Rough figures, taken from calculations and perturbed at random

approximate HSE06 hybrid DFT run on InGaZnO4 in P2/m, N on O's site next to interstitial F, an ordered alloy (remark: N_O–F_i(0) can rearrange into a lower defect; the host may rearrange around N_O–F_i(0); N_O–F_i can rearrange into a lower defect; F_i can rearrange into a lower defect) finished: binding energy (N_{O}^0 + F_{i}^0 -> (N_{O}–F_{i})^0, isolated defects minus complex) = 1.58 eV
approximate HSE06 hybrid DFT run on ordered Hf0.5Zr0.5O2 in Pc, monoclinic, defect pair of O-site N and Zr-site Y, an ordered alloy finished: binding energy (N_{O}^+4 + Y_{Zr}^-1 -> (N_{O}–Y_{Zr})^+3, isolated defects minus complex) = 1.07 eV
approximate HSE06 hybrid DFT run on alpha-quartz GeO2 in P3121, P on Ge's site next to interstitial H (remark: the host may rearrange around P_Ge–H_i(0); the host may rearrange around H_i(-1)) finished: binding energy (P_{Ge}^+1 + H_{i}^-1 -> (P_{Ge}–H_{i})^0, isolated defects minus complex) = 0.58 eV
approximate HSE06 hybrid DFT run on β-Si3N4 in P6_3/m, hexagonal, defect pair of Si-site Hf and Si-site Mg finished: binding energy (Hf_{Si}^0 + Mg_{Si}^0 -> (Hf_{Si}–Mg_{Si})^0, isolated defects minus complex) = 0.65 eV
approximate HSE06 hybrid DFT run on 4H-SiC, defect pair of C-site Cl and Si-site Sc finished: binding energy (neutral pair from neutral constituents, isolated defects minus complex) = 3.26 eV
approximate HSE06 hybrid DFT run on wurtzite AlN in P6_3mc, hexagonal, defect pair of N-site O and a vacancy on the N sublattice finished: binding energy (O_{N}^+1 + V_{N}^+1 -> (O_{N}–V_{N})^+2, isolated defects minus complex) = -0.63 eV
approximate HSE06 hybrid DFT run on 2H-MoS2 in P63/mmc, C on S's site next to O on S's site (remark: C_S–O_S(0) has its parts in two layers) finished: binding energy (neutral pair from neutral constituents, isolated defects minus complex) = 0.2 eV
approximate HSE06 hybrid DFT run on monoclinic HfO2, defect pair of Hf-site La and O-site S (remark: a level of La_Hf–S_O may be missing) finished: binding energy (La_{Hf}^-1 + S_{O}^+2 -> (La_{Hf}–S_{O})^+1, isolated defects minus complex) = 1.3 eV
approximate HSE06 hybrid DFT run on diamond cubic Si, defect pair of As on a lattice site and Sb on a lattice site finished: binding energy (EF at midgap, isolated defects minus complex) = -0.73 eV
approximate HSE06 hybrid DFT run on monoclinic Ga2O3, defect pair of O-site C and Ga-site Mg finished: binding energy (C_{O}^+1 + Mg_{Ga}^-1 -> (C_{O}–Mg_{Ga})^0, isolated defects minus complex) = 0.54 eV
approximate HSE06 hybrid DFT run on alpha-quartz SiO2, defect pair of O-site C and the K interstitial finished: binding energy (C_{O}^0 + K_{i}^+1 -> (C_{O}–K_{i})^+1, isolated defects minus complex) = 0.21 eV
approximate HSE06 hybrid DFT run on cubic Y2O3, defect pair of Y-site Hf and Y-site Si finished: binding energy (Hf_{Y}^-1 + Si_{Y}^-1 -> (Hf_{Y}–Si_{Y})^-2, isolated defects minus complex) = 0.73 eV
approximate HSE06 hybrid DFT run on zinc-blende GaAs, defect pair of a Ga antisite on the As site and a vacancy on the As sublattice (remark: Ga_As–v_As can rearrange into a lower defect; v_As can rearrange into a lower defect) finished: binding energy (Ga_{As}^-1 + V_{As}^+1 -> (Ga_{As}–V_{As})^0, isolated defects minus complex) = 0.93 eV
approximate HSE06 hybrid DFT run on zinc-blende CdTe in F-43m, Na on Cd's site next to P on Te's site (remark: the host may rearrange around Na_Cd–P_Te(0); a lower state of Na_Cd–P_Te(0) may be missing) finished: binding energy (neutral pair from neutral constituents, isolated defects minus complex) = 0.77 eV
approximate HSE06 hybrid DFT run on θ-Al2O3, defect pair of Al-site Ga and Al-site Mg finished: binding energy (neutral pair from neutral constituents, isolated defects minus complex) = 0.1 eV
approximate HSE06 hybrid DFT run on m-ZrO2, defect pair of O-site N and the H interstitial (remark: N_O–H_i(+5) may not be converged) finished: binding energy (N_{O}^+4 + H_{i}^+1 -> (N_{O}–H_{i})^+5, isolated defects minus complex) = -0.19 eV
approximate HSE06 hybrid DFT run on sinoite (Si2N2O), defect pair of a vacancy on the O sublattice and a vacancy on the Si sublattice (remark: v_Si can rearrange into a lower defect) finished: binding energy (V_{O}^0 + V_{Si}^-1 -> (V_{O}–V_{Si})^-1, isolated defects minus complex) = 3.65 eV
approximate HSE06 hybrid DFT run on 2H-WS2 in P6_3/mmc, hexagonal, defect pair of W-site Mo and a vacancy on the W sublattice finished: binding energy (Mo_{W}^0 + V_{W}^-2 -> (Mo_{W}–V_{W})^-2, isolated defects minus complex) = 0.31 eV
approximate HSE06 hybrid DFT run on diamond-cubic Ge in Fd-3m, cubic, defect pair of Al on a lattice site and Al on a lattice site finished: binding energy (Al_{Ge}^-1 + Al_{Ge}^-1 + h⁺ -> (Al_{Ge}–Al_{Ge})^-1, isolated defects minus complex) = -0.13 eV
approximate HSE06 hybrid DFT run on zinc-blende ZnTe, defect pair of a vacancy on the Zn sublattice and the H interstitial (remark: v_Zn–H_i(-3) is lower with its parts further apart) finished: binding energy (V_{Zn}^-2 + H_{i}^-1 -> (V_{Zn}–H_{i})^-3, isolated defects minus complex) = -0.62 eV
approximate HSE06 hybrid DFT run on rutile TiO2 in P4_2/mnm, tetragonal, defect pair of Ti-site Mg and Ti-site Mg (remark: sensitive to the host's soft mode; the host may rearrange around Mg_Ti–Mg_Ti(0)) finished: binding energy (Mg_{Ti}^0 + Mg_{Ti}^0 -> (Mg_{Ti}–Mg_{Ti})^0, isolated defects minus complex) = 0.75 eV
approximate HSE06 hybrid DFT run on CuAu-I ordered In0.5Ga0.5As, defect pair of In-site Si and In-site Si, an ordered alloy finished: binding energy (neutral pair from neutral constituents, isolated defects minus complex) = 0.25 eV
approximate HSE06 hybrid DFT run on cubic Sc2O3 in Ia-3, cubic, defect pair of O-site F and O-site N finished: binding energy (EF at midgap, isolated defects minus complex) = 0.22 eV
approximate HSE06 hybrid DFT run on tetragonal SrTiO3 in I4/mcm, tetragonal, defect pair of Ti-site Mg and Sr-site Na (remark: sensitive to the host's soft mode; the perfect host can distort, which the reference lacks; the host may rearrange around Mg_Ti–Na_Sr(0); the host may rearrange around Mg_Ti(0)) finished: binding energy (neutral pair from neutral constituents, isolated defects minus complex) = 0 eV
approximate HSE06 hybrid DFT run on rutile SnO2 in P4_2/mnm, tetragonal, defect pair of O-site N and Sn-site Sb (remark: N_O–Sb_Sn(+6) may not be converged; the host may rearrange around N_O–Sb_Sn(+6); N_O(+5) can rearrange into a lower defect; N_O(+5) may not be converged; the host may rearrange around N_O(+5)) finished: binding energy (N_{O}^+5 + Sb_{Sn}^+1 -> (N_{O}–Sb_{Sn})^+6, isolated defects minus complex) = -0.28 eV
approximate HSE06 hybrid DFT run on c-BN, defect pair of N-site C and B-site Mg finished: binding energy (C_{N}^-1 + Mg_{B}^-1 -> (C_{N}–Mg_{B})^-2, isolated defects minus complex) = -2.5 eV
approximate HSE06 hybrid DFT run on zinc-blende Si0.5Ge0.5 in F-43m, cubic, defect pair of Si-site B and Si-site C, an ordered alloy (remark: B_Si–C_Si(-1) can rearrange into a lower defect; B_Si(-1) can rearrange into a lower defect; C_Si(0) can rearrange into a lower defect) finished: binding energy (EF at midgap, isolated defects minus complex) = 0.18 eV
approximate HSE06 hybrid DFT run on zinc-blende InP in F-43m, cubic, defect pair of P-site O and P-site Se finished: binding energy (EF at midgap, isolated defects minus complex) = -0.29 eV
approximate HSE06 hybrid DFT run on 2H-WSe2, defect pair of Se-site Cl and Se-site O finished: binding energy (Cl_{Se}^+1 + O_{Se}^0 -> (Cl_{Se}–O_{Se})^+1, isolated defects minus complex) = 0.54 eV
approximate HSE06 hybrid DFT run on bixbyite In2O3 in Ia-3, cubic, defect pair of In-site Al and O-site N finished: binding energy (Al_{In}^0 + N_{O}^+1 -> (Al_{In}–N_{O})^+1, isolated defects minus complex) = 0.84 eV
approximate HSE06 hybrid DFT run on rhombohedral perovskite LaAlO3, defect pair of La-site Ca and Al-site Hf finished: binding energy (Ca_{La}^0 + Hf_{Al}^+1 -> (Ca_{La}–Hf_{Al})^+1, isolated defects minus complex) = 0.29 eV
approximate HSE06 hybrid DFT run on cubic diamond (C), defect pair of Al on a lattice site and Al on a lattice site finished: binding energy (Al_{C}^0 + Al_{C}^+1 -> (Al_{C}–Al_{C})^+1, isolated defects minus complex) = 3.68 eV